Predictions of a model fitted to DFT for possibly hypothetical materials (not first-principles results):

Calculations on La12ZnSi2Sn (space group P4/mmm) with ML-r²SCAN yield a modulus of rigidity of 22.6 GPa. Calculations on Fd-3m NdMg2(111) on Pnma GdAlO3(110) with ML-r2SCAN+rVV10 with HSE06 band edges (remark: this method failed a lab check; 4f levels left out) yield an n-type SBH of 2.35 eV. With ML-r²SCAN, we obtain for a (100)-oriented surface of Ni4Ge3Te (space group Pmm2) an electron work function of 4.74 eV. Calculations on Fm-3m Ag(100) on P63/mmc AgCoO2(0001) with ML-r2SCAN+rVV10 with HSE06 band edges (remark: this method failed a lab check) yield an n-type SBH of 1.66 eV. With ML-r2SCAN+rVV10, we obtain for I4/mcm Fe2B (101) grown on I-43m Ca4Al6O13 (100) (remark: this method failed a lab check) a work of separation of 1.18 J/m². Calculations on Mg3MnBe3Cr4N5 (space group P4/mmm) with ML-r²SCAN yield a Drude plasma frequency of 2.30 eV. Calculations on SnLi2O3 (space group C2/m) with ML-HSE yield an ion-clamped dielectric constant of 3.32. Calculations on Cd(0001) on CdF2(110) (fluorite structure) with ML-r2SCAN+rVV10 with HSE06 band edges yield an n-type SBH of 0.47 eV. With an ML model of a dielectric-dependent hybrid+SOC, we obtain for the KNbO3–Pb0.5Sr0.5TiO3 heterointerface, pseudomorphic on YScO3(001) (remark: this method failed a lab check) a valence band offset ΔEv (positive if lower in the second layer) of -0.93 eV. Calculations on CrAlBeSe4 (space group Imma) with ML-r2SCAN+D4 yield an isotope-pure κph at T = 300 K, averaged over directions (BTE, r2SCAN) of 14.0 W/m·K. Calculations on CuK2Br4 (space group Pnma) with ML-r2SCAN+rVV10 yield a mh* of 3.8 m_e. With ML-r2SCAN+rVV10, we obtain for Rh(001) on B-ended Mo2B(001) (CuAl2 structure) (remark: this method failed a lab check) a work of separation of 5.35 J/m². With ML-r²SCAN, we obtain for amorphous As58Al29Ta13 oxide (remark: a learned potential made the glass) a form. energy of -2.41 eV/atom. With ML-r2SCAN+U, we obtain for Mo4P3C3S26 (space group P2) a formation energy from the elements of -0.33 eV/atom. With ML-r²SCAN, we obtain for RhNi3Al4 (space group I4/mmm) a Drude plasma frequency of 5.63 eV. With ML-r2SCAN+D3, we obtain for amorphous silicon-antimony-tellurium (32 at.% Si, 33 at.% Sb and 35 at.% Te) (remark: a learned potential made the glass) a form. energy of 0.06 eV/atom. Calculations on Fe3V2TaHf2Ca3O15 (space group P1) with ML-r²SCAN yield a predicted VBM–CBM gap of 0.32 eV. With ML-r²SCAN, we obtain for ZrY2O5 (space group Pnma) a r2SCAN-calculated ε_inf of 4.49. Calculations on amorphous gallium-germanium-sulfur (11 at.% Ga, 22 at.% Ge and 67 at.% S) with ML-r2SCAN+rVV10 (remark: a learned potential made the glass) yield a material density of 2.81 g/cm^3. Calculations on Im-3m Na (100) grown on R-3m Sb2Te3 (0001) with ML-r2SCAN+rVV10 (remark: this method failed a lab check) yield a work of separation of 0.77 J/m². With ML-r²SCAN, we obtain for amorphous Hf91Y9 oxide (remark: a learned potential made the glass) a total dielectric constant (electronic + ionic) of 19.2. With ML-r²SCAN, we obtain for an Ir3Fe/amorphous HfO2 stack (remark: a learned potential made the glass) a rigid work of separation of 2.01 J/m². With ML-HSE06+SOC, we obtain for the AlSb0.625As0.375–Al0.3125Ga0.6875As0.625Sb0.375 heterointerface, pseudomorphic on InP(001) (remark: this method failed a lab check) a valence band offset ΔEv (positive if lower in the second layer) of -0.11 eV. Calculations on amorphous Al24.1B22.3O21.4N32.1 with ML-r²SCAN (remark: a learned potential made the glass) yield a total dielectric constant (electronic + ionic) of 7.9. With ML-r2SCAN+rVV10, we obtain for amorphous 61In2O3·39Ta2O5 (remark: a learned potential made the glass) an energy of formation from the elements of -2.39 eV/atom. Calculations on the VB/ZnSe (001) interface with ML-r²SCAN yield a specific interface energy γi of 2.24 J/m². Calculations on Sn8PdSc3 (space group P3m1) with ML-r²SCAN yield a bulk modulus K of 67 GPa. Calculations on a neutral oxygen vacancy (V_O) in scotlandite (PbSO3) (O-rich) with ML-r2SCAN+rVV10 yield a ΔEf of 3.11 eV. Calculations on the Ge–Si0.6875Ge0.1875Sn0.125 heterointerface, pseudomorphic on InP(001) with ML-HSE06+SOC (remark: this method failed a lab check) yield a conduction band offset ΔEc (positive if lower in the first layer) of -0.09 eV. Calculations on the TiN (001)/Nb2O5 (110) (B-type pentoxide structure) interface with ML-r2SCAN+rVV10 with HSE06 band edges yield an n-type SBH of 0.55 eV. With ML-r²SCAN, we obtain for Fr2NaPaO4 (space group P2/m) a mh* of 2.13 m_e. With ML-r²SCAN, we obtain for TlP (space group P63mc) a direction-averaged coefficient of linear thermal expansion (CLTE) at 300 K of 5.9 10⁻⁶/K.